Crystal	Method	Remark	ΔE_f [eV atom⁻¹]
silicon calcium oxynitride glass (Si0.58Ca0.42O1.354N0.15)	ML-r2SCAN+rVV10	a learned potential made the glass	-2.98